Surrogate-model predictions

When RbTbS2 (0001) with a Ni3Sn4 (100) overlayer is calculated with estimated r2SCAN+rVV10 (remark: this method failed a lab check: work of separation), the work of separation is 0.4 J/m².
When ThNi2 (10-11) with a Pt3Te4 (0001) overlayer is calculated with estimated r2SCAN+rVV10, the work of separation is 1.7 J/m².
When Co2MnSi (110) with an YSi (001) overlayer is calculated with estimated r2SCAN+rVV10, the work of separation is 2.7 J/m².
When Pmc21 InGaN2(100) [wurtzite (11-20)] on C2/m Al2O3(100) is calculated with estimated r2SCAN+rVV10, the work of separation is 0.8 J/m².
We ran estimated r2SCAN+rVV10 on P63/mmc Na3P(10-10) on I-42d CuBS2(103) and found that its work of separation is 1 J/m².
We ran estimated r2SCAN+rVV10 on P63/mmc Ru(0001) on Ibam SiS2(110) (remark: this method failed a lab check: work of separation) and found that its work of separation is 1.4 J/m².
When P6322 Ni3N(10-11) on Pnma IrSi(101) is calculated with estimated r2SCAN+rVV10, the work of separation is 4.3 J/m².
When MoB2 (10-14) with a Ni2In3 (0001) overlayer is calculated with estimated r2SCAN+rVV10, the work of separation is 2.1 J/m².
We ran estimated r2SCAN+rVV10 on Ca3Ti2O7 (100) with a BaHCl (101) overlayer and found that its work of separation is 0.5 J/m².
We ran estimated r2SCAN+rVV10 on Cu2CdGeSe4 (103) with an Ag2F (10-10) overlayer (remark: this method failed a lab check: work of separation) and found that its work of separation is 0.8 J/m².
When Ba2ZrS4 (001) with a K2PtCl4 (001) overlayer is calculated with estimated r2SCAN+rVV10, the work of separation is 0.3 J/m².
When Pnma Cr3C(001) on C2/m Ni3Sn4(100) is calculated with estimated r2SCAN+rVV10, the work of separation is 4.3 J/m².
When Cu2SnTe3 (010) with a HfN (100) overlayer is calculated with estimated r2SCAN+rVV10, the work of separation is 1.2 J/m².
We ran estimated r2SCAN+rVV10 on Ge4As2Te7 (0001) with a Cu2GeTe3 (101) overlayer (remark: this method failed a lab check: work of separation) and found that its work of separation is 0.5 J/m².
When ZrTe (10-11) with a tetragonal MoO2 (101) overlayer is calculated with estimated r2SCAN+rVV10, the work of separation is 3.3 J/m².
We ran estimated r2SCAN+rVV10 on Rh (100) with a Hf5Te4 (110) overlayer and found that its work of separation is 2.9 J/m².
When HgI2 (001) with an IrO2 (110) overlayer is calculated with estimated r2SCAN+rVV10 (remark: this method failed a lab check: work of separation), the work of separation is 0.8 J/m².
We ran estimated r2SCAN+rVV10 on TiAl (101) bonded to PtSi (210) (remark: this method has passed no lab check, and failed one on pairs that react) and found that its work of separation is 3.1 J/m².
When W (110) bonded to B-terminated VB2 (0001) is calculated with estimated r2SCAN+rVV10 (remark: this method has passed no lab check, and failed one on pairs that react), the work of separation is 5.6 J/m².
When CuInTe2 (110) with a TiRu (110) overlayer is calculated with estimated r2SCAN+rVV10 (remark: this method failed a lab check: work of separation), the work of separation is 2.2 J/m².
When Pnma Li3PO4(101) on C2/m Al2O3(100) is calculated with estimated r2SCAN+rVV10, the work of separation is 0.9 J/m².
When TiCoSb (110) with a K (110) overlayer is calculated with estimated r2SCAN+rVV10 (remark: this method failed a lab check: work of separation), the work of separation is 1.1 J/m².
When Cu2CdSiTe4 (001) with a ZrNi3 (0001) overlayer is calculated with estimated r2SCAN+rVV10 (remark: this method failed a lab check: work of separation), the work of separation is 1.7 J/m².
When BaMg2Bi2 (10-11) with a Ca3SnO (100) overlayer is calculated with estimated r2SCAN+rVV10, the work of separation is 0.9 J/m².